Output of a DFT surrogate for known or invented materials:

TiSiBi in Cmcm, (111) surface by ML-r²SCAN+rVV10 → work function 4.3 eV
tetragonal Al₂₄Fe₇Co(001) surface in I4mm, no. 107 by ML-r2SCAN meta-GGA → work function 3.9 eV